| crystal | space group | functional | remark | result |
|---|---|---|---|---|
| Ge3H5N5O3Zn | P-1 | ML-r2SCAN+rVV10 | - | stiffness coefficient c66 29.3 GPa |
| triclinic Cs₃Hf₃Sn₄Te₆Se₈ | P1̄, triclinic | ML-r2SCAN+rVV10 | - | m*_h,∥c 3.5 mₑ |
| tetragonal TiNbCu₂Si₄ | P4mm, tetragonal | ML-r2SCAN | - | stiffness coefficient c33 246 GPa |
| orthorhombic ordered Mg₀.₇₅Zn₀.₂₅O | Cmmm, orthorhombic | ML-r2SCAN | - | energy offset of the second conduction band from the first 3.43 eV |
| tetragonal FeRhBi | I4̄m2, tetragonal | ML-vdW-DF-cx | - | energy of the lowest non-ferromagnetic order relative to the ferromagnetic state 32 meV per magnetic atom |
| tetragonal K₂Li(NH₂)₃ | P4₂/m, tetragonal | ML-r2SCAN | - | E_b (electron polaron) 162 meV |
| orthorhombic LaAu₆In | Pmm2, orthorhombic | ML-r2SCAN | - | ρλ along the worst axis 21.8 ×10⁻¹⁶ Ω m² |
| orthorhombic Pr₆Y₆AlBi₃S₁₇ | Pnma, orthorhombic | ML-r2SCAN | - | Poisson ratio 0.276 |
| Ce2Sb | C2/m | ML-r2SCAN | - | interband part of Im ε(ω) at a photon energy of 2 eV 15.1 |
| orthorhombic Ca₂Au₃Sb | Pmm2, orthorhombic | ML-r2SCAN | - | rms Fermi velocity ⟨v_F²⟩^(1/2) 8.1 ×10⁵ m/s |
| cubic CaCu₃O₄ | Pm3̄n, cubic | ML-r2SCAN+U | - | F_vib including zero-point energy at 298 K 34 meV atom⁻¹ |
| triclinic RbCdScCl₆ | P1̄, triclinic | ML-HSE06 | - | estimated direct gap E_g,dir with spin-orbit coupling included 5.34 eV |
| triclinic C₅H₈CaNO₄ | P1, triclinic | ML-r2SCAN+rVV10 | - | estimated bandgap volume deformation potential α_V 1.01 eV |
| orthorhombic KAuF₄ | Immm, orthorhombic | ML-r2SCAN + spin-orbit coupling | - | spin-splitting parameter α of the valence band 0.0000 eV Å |
| monoclinic CaTl₃InMo₂F₁₂ | Cc, monoclinic | ML-r2SCAN shifted to the HSE06 gap | - | photon energy at which the direct absorption coefficient reaches 1 μm⁻¹ 3.60 eV |
| orthorhombic Ca₄ZnAl₃ | Pmm2, orthorhombic | ML-r2SCAN | probably metallic, and in good metals electrons carry most of the heat | theoretical minimum κ_L 0.713 W m-1 K-1 |